Please note that all values here are machine-learned estimates of the indicated method's results, not actual calculations or measurements. Some random noise has been added.

In the ML-predicted HSE06 description of Li at an interstitial site as a nearest neighbour of Ca occupying one Si site in zircon, ZrSiO4 (remark: all defects neutral), the binding energy is about 6.26 eV.
As for Cr at a site normally held by In immediately neighbouring one C atom in place of a host In atom in InGaAs2 (P-4m2), the binding energy (energy released when two neutral defects form a neutral pair) with ML-predicted HSE06 comes out at 0.08 eV.
Method: ML-predicted HSE06; property: pairing energy (isolated neutral defects minus neutral pair, positive if bound); structure: BAs with Au at an interstitial site sitting right next to the Na interstitial; value: about 1.97 eV.
Question: For Br substituting for O adjacent to Re occupying one Mg site in rock-salt MgO, what is the neutral-state binding energy in ML-predicted HSE06? Answer: 1.5 eV.
Entry for Mn occupying one W site directly beside Mo on the W sublattice in bulk 2H-WS2: ML-predicted HSE06 neutral-state binding energy = 0.8 eV.
The ML-predicted HSE06 complex binding energy (sum of the two neutral formation energies minus that of the neutral pair) for a defect pair in GaP with Mg on the Ga sublattice next to a single Fe interstitial is 2.18 eV.
Density functional theory with ML-predicted HSE06 puts the defect-pair binding energy for Cd substituting for Ga with Na at an interstitial site as its nearest neighbour in zinc-blende GaAs (remark: all defects neutral) at 1.98 eV.
In ML-predicted HSE06, the binding energy (separated minus paired, all defects neutral) associated with a complex of an extra Li atom between lattice sites and interstitial Mn at nearest-neighbour separation in BN (P63/mmc) is 1.5 eV.
System: one C atom in an interstitial position in the first coordination shell of an extra Ag atom between lattice sites in HfO2 (P21/c); functional: ML-predicted HSE06; pair stabilization energy (energy saved by combining two neutral defects into a neutral complex): 2.5 eV.
The short answer is that the ML-predicted HSE06 pair stabilization energy (energy saved by combining two neutral defects into a neutral complex) for F occupying one O site as a nearest neighbour of one Li atom in an interstitial position in θ-Al2O3 is 0.4 eV.
Density functional theory with ML-predicted HSE06 puts the defect binding energy (pair and separate parts all uncharged, positive means bound) for Be substituting for Ga and the Sc interstitial in adjacent positions in the In0.5Ga0.5As, with In and Ga in alternate (001) planes (the real alloy is mostly random) lattice at about 1.15 eV.
Property: binding energy (separated minus paired, all defects neutral); system: the Al monovacancy with a single Hf atom replacing Al as its nearest neighbour in LaAlO3 (R-3c); ML-predicted HSE06 value: 3.8 eV.
When the 1NN complex of the F_i defect with Co at an interstitial site in quartz-type GeO2 is treated with ML-predicted HSE06, the pair dissociation energy (energy needed to split the neutral pair into isolated neutral defects) is about 5.3 eV.
